formula, space group, system, method, defect formation energy [eV]
NbCoP, Pnma, "neutral Nb-site vacancy, Nb-rich regime", ML-r²SCAN, 1.81